Hf3Fe2Si3 (space group Cmcm), (010) surface / ML-r2SCAN / E_ads(O) from r2SCAN: -2.05 eV
Pt(111)/Ag2SO4(011) stack, lattice match 2 / ML-r²SCAN+rVV10 with HSE06 band edges (remark: this method failed a lab check) / n-type SBH: 1.78 eV
La2SiO3S2 (space group I4/m, no. 87), interstitial S diffusion, ion charge: 2, path: the easiest / ML-HSE06 on a learned potential's paths / activation energy for migration: 0.30 eV
Ca2AuN (space group R-3m, no. 166) / ML-r2SCAN / effective hole mass: 3.4 m_e
amorphous Ga–Si–Sb–Se (5 at.% Ga, 3 at.% Si, 24 at.% Sb and 68 at.% Se) / ML-HSE06 (remark: a learned potential made the glass) / predicted electronic band gap ignoring tail states: 1.64 eV
amorphous In–Ge–Te–Se (15 at.% In, 18 at.% Ge, 63 at.% Te and 4 at.% Se) / ML-r²SCAN+rVV10 (remark: a learned potential made the glass) / Young's modulus (Y): 23.7 GPa
OZn2In2 (space group C2/m) / ML-r2SCAN / unscreened plasma frequency: 5.50 eV
Cu5Sn2Pd10Pb4O21 (space group C2, no. 5), neutral O vacancy defect, O-rich / ML-r2SCAN / E_f: 2.04 eV
CaMgCr2Ru2RhC3 (space group P4/mmm, no. 123) / ML-r2SCAN / enthalpy of formation: -0.06 eV per atom
BaYAgSe3 (space group Pnma, no. 62) / ML-r²SCAN+rVV10 (remark: without LO-TO splitting) / top zone-centre optical mode: 199 cm-1
KF(100)/MoSe2(0001) heterojunction / ML-r²SCAN+rVV10 with HSE06 band edges / valence band offset of KF with respect to MoSe2: -2.70 eV
arsenic trifluoride (AsF3) (space group P212121, no. 19), (001) slab / ML-r²SCAN+rVV10 / surface energy σ: 0.15 J/m²
ZnxCd1−xSe (x = 0.4375)/Cd0.3125Mg0.6875S0.0625Se0.9375 interface on a (001) Zn0.25Cd0.3125Mg0.4375S0.75Se0.25 substrate / ML-HSE06 with spin–orbit coupling (remark: this method failed a lab check) / conduction band offset of Cd0.3125Mg0.6875S0.0625Se0.9375 with respect to Zn0.4375Cd0.5625Se: 0.50 eV
PaCo3B2 (11-21) (space group P6/mmm, no. 191) / an ML model of the study of adsorption in HSE06 (starting from r²SCAN's structures) / energy of fluorine adsorption with the Heyd–Scuseria–Ernzerhof (HSE06) functional: -1.94 eV
AlInAs2(112) [zincblende (110)]/Mg3Sb2(10-11) interface / ML-r²SCAN+rVV10 (remark: this method failed a lab check) / work per unit area to separate the interface into two free surfaces: 0.61 J/m²
Sr6AlSi4AgAs10 (space group P21, no. 4) / ML-r²SCANh (remark: without LO-TO splitting) / top zone-centre optical mode: 451 cm-1
TaPd2 on SiGe(110) / ML-r2SCAN / interfacial energy: 0.16 J/m²
TaN-terminated Ta2N(11−21) (ε-Fe2N type) covered by Ni(111) / ML-r²SCAN+rVV10 (remark: this method failed a lab check) / reversible work per unit area to separate the interface into two free surfaces: 4.44 J/m²
amorphous Ga–Ge–Se–S (9 at.% Ga, 4 at.% Ge, 51 at.% Se and 36 at.% S) / ML-r²SCAN+D3 (remark: a learned potential made the glass) / formation energy per atom: -0.09 eV per atom
Cd3(AsO4)2 (space group P21/c), In on Cd's site / ML-HSE06 (remark: further charges may be stable) / (+1/0) defect level above the top of the valence band: 3.53 eV
TcAl on amorphous HfSiO4 / ML-r2SCAN (remark: a learned potential made the glass; this method failed a lab check) / Φm,eff: 4.14 eV
VLaO4 (space group I41md, no. 109), at 300 K / ML-r²SCAN+U / lattice thermal conductivity κ_pure of isotopically pure material: 2.05 W/m·K
ScPbTaO6 (space group P42nm) / ML-HSE06 / ε_inf: 4.77
amorphous Nb0.7Ti0.3O2.35 on 4H-SiC / ML-r²SCAN with hybrid band edges (remark: a learned potential made the glass; this method failed a lab check) / conduction band offset of Nb0.7Ti0.3O2.35 with respect to 4H-SiC: -0.22 eV
Nb16Sn5C12 (space group P-6m2, no. 187) / ML-PBEsol / incompressibility: 205 GPa
La2AgSi (space group Amm2, no. 38) / ML-r2SCAN / modulus of rigidity (G): 25.0 GPa
amorphous Sb46Hf12Te26Se16 / ML-r²SCAN with HSE06's shift (remark: a learned potential made the glass; this method failed a lab check) / predicted Tauc gap energy ET: 0.71 eV
amorphous magnesium niobium aluminum zirconium oxide (Nb/(Mg+Nb+Al+Zr) = 0.2, Al/(Mg+Nb+Al+Zr) = 0.11, Zr/(Mg+Nb+Al+Zr) = 0.05) / ML-r²SCAN with HSE06's shift (remark: a learned potential made the glass; this method failed a lab check) / predicted Tauc gap energy ET: 4.58 eV
amorphous lanthanum yttrium titanium oxide (Y/(La+Y+Ti) = 0.46, Ti/(La+Y+Ti) = 0.06) / ML-r²SCAN+rVV10 (remark: a learned potential made the glass) / formation energy per atom: -3.74 eV per atom
Ti2Al (space group I4/mcm), (101) surface / ML-r2SCAN / surface energy σ: 1.88 J/m²
CuGaFe4 (space group P4/mmm, no. 123) / ML-r2SCAN / modulus of rigidity (G): 57 GPa
LiSrYbCuSbSe2 (space group P63/mmc, no. 194), neutral Se vacancy defect, Se-rich / ML-r2SCAN / E_f: 5.08 eV